KNaThUN4 (P2/m, No. 10), v_N^{0}, nitrogen-rich environment / ML-DFT-r2SCAN / formation enthalpy 2.87 eV
CuAlSeS (I212121), Cu on S's site, in the growth that favours it most / ML-r2SCAN+rVV10 with HSE06 band edges (remark: further charges may be stable) / formation energy with the Fermi level at midgap 2.10 eV
Cs2RbCo2F7 (Imm2, No. 44) / ML-r2SCAN+U / bulk modulus 47.0 GPa
Ir (001)/C-terminated W2C (110) (ζ-Fe2N type) interface / ML-r2SCAN+rVV10 (remark: this method failed a lab check) / separation work 4.46 J m-2
NbCrN on a c-BN (110) substrate / ML-r2SCAN with HSE06 band edges (remark: this method failed a lab check) / Schottky barrier to the conduction band 3.21 eV
Ni7Mo (R-3m), (0001) surface / ML-DFT-r2SCAN / surface formation energy 2.06 J m-2
Mg2In2S5 (10-11) surface (P-3m1, No. 164) / ML-r2SCAN+rVV10 / VBM depth below vacuum 5.92 eV
RbNbO3 (Cmcm), Nb migration by the vacancy mechanism, charge: 2, path: the easiest / ML-r2SCAN on a learned potential's paths / migration barrier Em 1.92 eV
amorphous Zn83Se12Al5 oxide / ML-DFT-r2SCAN (remark: a learned potential made the glass) / static relative permittivity εr 12.0
AlY4Sb5 (R3m, No. 160), v_Al^{0}, aluminum-rich environment / ML-r2SCAN+rVV10 / formation enthalpy 1.85 eV
Fm-3m Cs2PbCl6(111) on Pnma Cd2GeAs4(100) / ML-r2SCAN+rVV10 (remark: this method failed a lab check) / ideal work of separation (W_sep) 0.63 J m-2
BaMg5O6 (60-1) surface (C2/m, No. 12) / ML-r2SCAN+U+rVV10 / VBM depth below vacuum 4.31 eV